Estimates from a network trained on simulations for possibly hypothetical materials.

ML-r²SCAN predicts that Mg3Al on amorphous Al2O3 (remark: a learned potential made the glass) has a unrelaxed work of separation of 1.6 J/m². ML-r²SCAN predicts that the crystalline Zr₃ScN₄–amorphous Al₂O₃ interface, with 2 O/nm² at the interface (remark: a learned potential made the glass; this method failed a lab check) has an effective work function of 3.9 eV.